Q: What does ML-r²SCAN+rVV10 with HSE06 band edges give for a Sc-on-Mn antisite defect in MnSc2ZrS6 (R3, rhombohedral) (in the growth that favours it most) (remark: further charges may be stable)?
A: The formation energy with Fermi level in mid gap is -0.32 eV.

Q: What does ML-r2SCAN meta-GGA give for Si0.64Al0.29Y0.07OxNy glass (N/(N+O) = 0.51) (remark: a learned potential made the glass)?
A: The static dielectric constant is 8.6.

Q: What does ML-HSE06 hybrid DFT give for amorphous Si75Y16Al9 oxide (remark: a learned potential made the glass)?
A: The predicted gap with tail states is 5.94 eV.

Task: estimate the ML-DFT-LDA result for YPdMo2 (P4/mmm, tetragonal).
Answer: shear modulus 61 GPa